Machine-learning estimates, not calculations

* alpha-stannous oxide in P4/nmm, #129, copper-boron pair (Cu_i–B_Sn): estimated HSE06 hybrid DFT (remark: shallow levels aren't counted) (+/0) donor level above the valence band 0.08 eV
* ordered Hf0.5Zr0.5O2 in Pc, #7, lanthanum-indium pair (La_Hf–In_Zr), ordered alloy phase: ML-predicted HSE06 hybrid DFT complex binding energy for In_Zr (q = +1) + La_Hf (q = +1) → (In_Zr–La_Hf) (q = +2) (energy released on pairing) 0.8 eV
* diamond cubic Si in Fd-3m, Be on Si's site next to interstitial Si: ML-HSE06 hybrid DFT complex binding energy for Be_Si (q = -2) + Si_i (q = +2) + h⁺ → (Be_Si–Si_i) (q = +1) (energy released on pairing) 3.23 eV
* 4H-silicon carbide in P63mc, #186, chromium-chlorine pair (Cr_i–Cl_C): ML-predicted HSE06 hybrid DFT (remark: shallow levels aren't counted) (+/0) donor level above the valence band 2.44 eV
* rutile titania in P42/mnm, #136, molybdenum diffusing interstitially, +3 charge state: ML-HSE06 hybrid DFT migration barrier 1.91 eV
* ordered crystalline IGZO in P2/m, #10, arsenic diffusing interstitially, +1 charge state: estimated r2SCAN meta-GGA migration barrier 0.82 eV
* corundum (aluminium oxide), vacancy-sodium pair (V_Al–Na_Al): ML-estimated HSE06 hybrid DFT (remark: shallow levels aren't counted) (+/0) donor level above the valence band 1 eV
* diamond-cubic carbon in Fd-3m, #227, vacancy-mediated beryllium diffusion on the carbon sublattice, +2 charge state: surrogate r2SCAN meta-GGA migration barrier 4.89 eV
* beta-silicon nitride in P63/m, #176, vacancy-barium pair (V_Si–Ba_Si): ML-estimated HSE06 hybrid DFT (remark: shallow levels aren't counted) (2-/3-) triple acceptor level below the conduction band 2.55 eV
* zinc-blende boron nitride in F-43m, #216, germanium diffusing interstitially, neutral: ML-r2SCAN meta-GGA migration barrier 1.91 eV
* monoclinic hafnium dioxide, manganese-arsenic pair (Mn_Hf–As_O): ML-predicted HSE06 hybrid DFT (remark: shallow levels aren't counted) (3+/2+) triple donor level above the valence band 1.96 eV
* hexagonal La2O3 in P-3m1, Be on La's site next to C on La's site: surrogate HSE06 hybrid DFT (remark: shallow levels aren't counted) (5+/4+) transition level above the valence band 0.11 eV
* gallium(III) nitride, yttrium-iron pair (Y_Ga–Fe_Ga): estimated HSE06 hybrid DFT (remark: shallow levels aren't counted) (+/0) donor level above the valence band 0.06 eV
* zircon (ZrSiO4), tin-tin pair (Sn_Si–Sn_Si): ML-predicted HSE06 hybrid DFT complex binding energy for neutral pair from neutral constituents (energy released on pairing) -0.07 eV
* α-quartz SiO2 in P3221, Fe on Si's site next to Fe on Si's site: ML-predicted HSE06 hybrid DFT (remark: shallow levels aren't counted) (2+/+) double donor level below the conduction band 7.76 eV
* m-zirconium oxide, zinc-lithium pair (Zn_Zr–Li_Zr): ML-predicted HSE06 hybrid DFT (remark: shallow levels aren't counted) (3-/5-) transition level above the valence band 2.37 eV
* aluminum nitride, silicon-carbon pair (Si_Al–C_Al): ML-predicted HSE06 hybrid DFT complex binding energy for Fermi level in the middle of the gap (energy released on pairing) -0.17 eV
* indium(III) phosphide, fluorine-manganese pair (F_i–Mn_In): estimated HSE06 hybrid DFT (remark: shallow levels aren't counted) (0/-) acceptor level above the valence band 0.52 eV
* zinc telluride, cobalt-strontium pair (Co_i–Sr_Zn): ML-estimated HSE06 hybrid DFT (remark: shallow levels aren't counted) (+/0) donor level above the valence band 2.05 eV
* α-quartz GeO2 in P3121, Be on Ge's site next to Ta on Ge's site: surrogate HSE06 hybrid DFT complex binding energy for Fermi level in the middle of the gap (energy released on pairing) 1.84 eV